Properties predicted by machine learning for real and hypothetical materials

## titanium diantimonide/AlGaN2(0001) metal-semiconductor junction
ML-r2SCAN results
interface energy: 0.72 J m⁻²

## Ti3Pt5/SiGe(110) metal-semiconductor junction
ML-r2SCAN results
interface energy: 0.46 J m⁻²

## CaSi on CdS(000-1)
ML-r2SCAN results
interface energy: -1.95 J m⁻²

## nickel monophosphide/AlGaSb2(001) metal-semiconductor junction
ML-r2SCAN results
interface energy: 0.88 J m⁻²

## AuCu3/gallium arsenide (001) metal-semiconductor junction
ML-r2SCAN results
interface energy: 0.96 J m⁻²

## ZrNi3 on α-Ga2O3(11-20)
ML-r2SCAN results
interface energy: -1.79 J m⁻²

## LaNi3/InGaP2(110) metal-semiconductor junction
ML-r2SCAN results
interface energy: -1.34 J m⁻²

## Sr on AlSb(110)
ML-r2SCAN results
interface energy: -2.03 J m⁻²